Rough figures, taken from calculations and perturbed at random.

In this work, the (2+/0) transition level above the valence band for the O_As-H_i complex in cubic aluminum arsenide at the approximate HSE06 level is 0.29 eV.
Based on approximate HSE06, the impurity energy at the interface relative to the Ge interior for N in place of Ge or Si at the interface of Ge on Si(110) (1.59×10¹⁴ per cm²) (remark: another sort of site lies lower) is estimated at -0.55 eV.
We report the approximate HSE06 impurity energy at the interface relative to the Si interior for an interstitial O atom at the Si0.5Ge0.5-on-Si(001) interface (impurity sheet density 1.69×10¹⁴ cm⁻²) (remark: the alloy is an ordered stand-in) as -0.03 eV.
In this work, the work of interfacial separation for Pm-3m VTc(111) on P4/nmm CuMnAs(100) at the approximate r2SCAN+rVV10 level is 3.27 J/m^2.
The table lists the approximate r2SCAN+rVV10 with HSE06 band edges conduction-band edge of Mo0.75W0.25Te2 above that of HfSe2 for Mo0.75W0.25Te2 on HfSe2 as 0.9 eV.
In this work, the (2+/+) double donor level above the valence band for the S_N-Si_B complex in c-boron nitride at the approximate HSE06 level is 4.33 eV.
Applied to Amm2 BaTiO3(100) with a Fd-3m MgAl2O4(100) overlayer, approximate r2SCAN+rVV10 with HSE06 band edges gives the conduction-band edge of MgAl2O4 above that of BaTiO3 as 2.00 eV.
For the highest solute-jump saddle-point energy E_sp of the sulfur–vacancy pair moving on the oxygen sublattice in rutile tin dioxide (P4_2/mnm, doubly positive), approximate r2SCAN yields 2.4 eV.
As for the v_O-H_i complex in cubic yttria (remark: the atom fills the vacancy), the metastable (+/0) donor level above the valence band with approximate r2SCAN comes out at 3.77 eV.
When the Mg_Hf-Sr_Hf complex in HZO (HfZrO4) (Pc, ordered alloy structure) (remark: the host may rearrange around Mg_Hf–Sr_Hf(+2); the host may rearrange around Mg_Hf–Sr_Hf(+1)) is treated with approximate PBE0, the (2+/+) double donor level above the valence band is 0.60 eV.
With the approximate HSE06 functional, the (3+/+) transition level above the valence band for Al on Si's site next to interstitial C in 4H-SiC (P63mc) works out to 0.4 eV.
The entry for the Si_Ga-v_In complex in IGZO (InGaZnO4) (P2/m, ordered alloy structure) (remark: Si_Ga–v_In(+2) can rearrange into a lower defect; the host may rearrange around Si_Ga–v_In(+2); a lower state of Si_Ga–v_In(+2) may be missing; Si_Ga–v_In can rearrange into a lower defect; the host may rearrange around v_In(0)) records the approximate HSE06 E_b (isolated defects minus complex) for (Si_Ga–v_In)^{••} formed from Si_Ga^{•} + v_In^{×} + h⁺ as 0.68 eV.
